# Surrogate-model predictions for real and hypothetical materials (not calculations)

ML-r2SCAN+rVV10 with HSE06 band edges run on I4/mmm In(101) on Fm-3m CaTe(100) (remark: this method failed a lab check) finished: electron Schottky barrier = 0.88 eV
ML-r2SCAN with HSE06 band edges run on ZrCr₂ on diamond(111) (remark: this method failed a lab check) finished: electron Schottky barrier = 3.84 eV
ML-r2SCAN+rVV10 with HSE06 band edges run on InAl₃Te₄ (P6₃mc), missing tellurium atom, in the growth that favours it most (remark: further charges may be stable) finished: defect formation enthalpy with the Fermi energy at midgap = 1.66 eV
ML-PBE0 run on Si₅Ge₂O₁₄ (P4̄n2) finished: formation energy from the elements = -2.54 eV/atom